Learned estimates of DFT results for possibly hypothetical materials (not simulated directly).

With ML-r²SCAN, we obtain for Nb2MoCo2 (space group P4/mbm) a bulk modulus of elasticity of 208 GPa.
With ML-r²SCAN, we obtain for YRu2RhB2 (space group Cmmm) an intensity reflection coefficient at 550 nm of 44.4 %.
Calculations on HfZn3 (space group Pm-3m) with ML-r²SCAN yield an imaginary part of the interband dielectric function at 5 eV of 11.3.
With ML-r²SCAN+rVV10, we obtain for AuPb2Se (space group R-3m) a reflectivity at the dip of 58.5 %.
Calculations on Ti4Zn (space group C2/m) with ML-r²SCAN yield a C13 of 72 GPa.
Calculations on C12H14MoO3Si (space group P-1) with ML-r²SCAN + spin-orbit coupling yield an α (VB spin splitting) of 0.0000 eV Å.
Calculations on LaPd5Ge2 (space group Immm) with ML-r²SCAN yield a longitudinal sound velocity of 4.46 km s⁻¹.
Calculations on Y2PtSi3 (space group P6/mmm) with ML-r²SCAN yield a C_abs/V of a small sphere in water (700–1350 nm) of 5.45 μm²/μm³.